Compound  Symmetry  System  Method  Remark  Result
hexagonal W<sub>4</sub>Pd<sub>3</sub>  #191  -  ML-r2SCAN  -  plasma frequency 5.30 eV
GaAs<sub>0.3125</sub>Sb<sub>0.6875</sub>/In<sub>0.4375</sub>Al<sub>0.5625</sub>P<sub>0.4375</sub>Sb<sub>0.5625</sub> grown on GaAs(001)  -  -  ML-HSE06 + spin-orbit coupling  this method failed a lab check  electron barrier from the first layer into the second -0.19 eV
tetragonal Ba<sub>2</sub>V<sub>5</sub>O<sub>9</sub>  #123  -  ML-PBEsol  -  bulk modulus 199 GPa
amorphous Si62Al38 oxynitride with 58% N  -  -  ML-r2SCAN+rVV10  a learned potential made the glass  formation energy -1.89 eV/atom
ZrSi on GaN(10-10)  -  -  ML-r2SCAN with HSE06 band edges  this method failed a lab check  electron barrier 0.80 eV
Ru(10-11)/1L PdSe<sub>2</sub>  -  -  ML-r2SCAN+rVV10 with HSE06 band edges  this method failed a lab check  electron barrier 1.14 eV
monoclinic MgYIr  #7  neutral Mg vacancy, magnesium-rich environment  ML-r2SCAN  -  formation energy 1.78 eV
Ir(111) on Sr-ended SrHfO3(010) (orthorhombic perovskite structure)  -  -  ML-r2SCAN+rVV10  this method failed a lab check  work of separation 1.01 J/m²
P6<sub>3</sub>/mmc InSe(0001)/Fd-3m C(100) interface, coincidence cell 2  -  -  ML-r2SCAN+rVV10 with HSE06 band edges  -  valence offset (film less substrate) 0.88 eV
Hg<sub>0.4375</sub>Zn<sub>0.1875</sub>Mg<sub>0.375</sub>S/Hg<sub>0.125</sub>Zn<sub>0.875</sub>Se grown on Ge(110)  -  -  ML-HSE06 + spin-orbit coupling  this method failed a lab check  electron barrier from the first layer into the second 0.45 eV
LiAuGe  F-43m  -  ML-r2SCAN  -  bulk modulus 72 GPa
hexagonal Mg<sub>2</sub>AlVO<sub>6</sub>  #174  Vac<sub>Al</sub> migration, ion charge: 3, path: the easiest  ML-r2SCAN+U on a learned potential's paths  -  migration barrier 1.64 eV